Learned estimates of DFT results for known or invented materials:

With ML-r2SCAN meta-GGA, we obtain for C12H16MgO8 (space group P21/c) an optical anisotropy Δn of 0.224.